Sr$_2$PtO$_4$ [P4/ncc] (evaluated at temperature T = 300 K) was studied in ML-DFT-r2SCAN, where its c-axis phonon thermal conductivity k$_{ph}$ equals 4.6 W m-1 K-1.
RhTaO4 [R3] was studied in ML-r2SCAN+U, where its rate of change of the band gap with pressure equals 9 meV/GPa.
Within ML-r2SCAN+rVV10, a rhombohedral SrCeN$_2$ (10$\bar{1}$4)/orthorhombic Cs$_2$P$_3$ (001) stack is found to have a smallest cross-interface atomic separation of 3.14 Å.
In$_2$Nb$_6$As$_3$S$_6$ [P$\bar{6}$2m] was studied in ML-DFT-r2SCAN, where its volume per atom equals 20.5 Å³ per atom.
Within ML-r2SCAN+rVV10, I10 Li6 Pd1 [P-1] is found to have a B of 17 GPa.
Within ML-DFT-r2SCAN, Ca$_4$YHf$_2$AlN$_8$ [P2/m] is found to have a N(E$_F$) of 0.254 per eV per atom.
YOsAu2Ga2 [P-3m1] was studied in ML-DFT-r2SCAN, where its imaginary part of the interband dielectric function at 5 eV equals 8.7.
Within ML-r2SCAN, against HSE06's band edges, a Rb substitutional on Ba in BaTi$_5$O$_{11}$ (barium pentatitanate) [P2$_1$/c] is found to have an ionization energy of the deepest defect level, measured from the nearer band edge of 1.19 eV.
Within ML-r2SCAN+rVV10, against HSE06's band edges, a Cl interstitial in AcOI (actinium oxyiodide) [P4/nmm] is found to have an ionization energy of the deepest defect level, measured from the nearer band edge of 1.45 eV.
Within ML-DFT-r2SCAN, K$_5$Ce$_3$O$_{12}$ [P$\bar{6}$2m] is found to have a volume per atom of 16.7 Å³ per atom.
BaCuO$_2$ (barium cuprate) [C2/m] was studied in ML-r2SCAN+U, where its F$_{vib}$(50 K) equals 46.8 meV atom⁻¹.
A neutral missing Br atom in ordered KI$_{0.25}$Br$_{0.75}$ [Cmmm] (at the Br-rich extreme) was studied in ML-r2SCAN+rVV10, where its formation energy of the unrelaxed defect equals 4.21 eV.